Neural-network predictions for materials that may not exist (not calculations)

With ML-HSE06 on a learned potential's paths, we obtain for B migration by the vacancy mechanism in CuBTeSe (Cc) (charge: 1, path: the easiest) a migration barrier of 1.35 eV.
With ML-r2SCANh, we obtain for ScAl2Ga3O9 (C2/m) a predicted band gap of 4.92 eV.
Calculations on Al1 Ga7 Mg6 O19 Zn1 (Cm) (at 300 K) with ML-DFT (r2SCAN) yield an isotopically pure lattice thermal conductivity of 18.6 W/(m K).
With ML-r2SCAN+rVV10 with HSE06 band edges, we obtain for a Ca (111) [Fm-3m]/ScTaO<sub>4</sub> (110) [P2/c] stack (remark: this method failed a lab check) an electron barrier of 0.76 eV.